Machine-learned estimates follow: all values approximate what the named method would give, and none is a calculation or measurement. Some random noise has been added.

The ML-HSE06 prediction for the binding energy of a defect pair in MgO (Fm-3m) with one Ti atom in an interstitial position next to interstitial vanadium (remark: all defects neutral) is 4.4 eV.
The ML-r2SCAN result for the work of separation of the interface between Ni(111) and baddeleyite-type ZrO2(001) containing 6.2 atoms/nm² of O (remark: not checked against measurements) is about 1.1 J/m2.
The ML-HSE06 functional places the interstitial trapping energy (energy before capture minus energy after, neutral charge states throughout) for a single P3V defect in germanium after capturing one Cr atom in an interstitial position at 4.0 eV.
This section concerns a substitutional Bi atom at the boundary between Ge(110) and a film of Nb3Ge (A15) (remark: an idealized interface), whose solute segregation energy (energy with the dopant at its preferred interface site less that with it in the semiconductor) in ML-r2SCAN is about -1.3 eV.
Question: For a vacant Sn site and the Mn_Sn substitutional defect in adjacent positions in the SnO (P4/nmm) lattice, what is the pair dissociation energy (energy needed to split the neutral pair into isolated neutral defects) in ML-HSE06? Answer: 0.6 eV.
The complex binding energy (sum of the two neutral formation energies minus that of the neutral pair) that ML-HSE06 assigns to SiGe, ordered as zinc blende (the real alloy is random) containing Au on the Si sublattice and Sb on the Si sublattice as nearest neighbours is about 1.2 eV.
We consider interstitial H bound to the vacancy-centred Se3V cluster in Ge (Fd-3m), for which the ML-HSE06 neutral-interstitial binding energy is 2.0 eV.
If you need the energy of segregation (dopant at the optimal interface site minus dopant in the semiconductor) for Li at an interstitial site at the interface of TaGe2 on Si(001) (remark: an idealized interface), ML-r2SCAN gives about -0.3 eV.
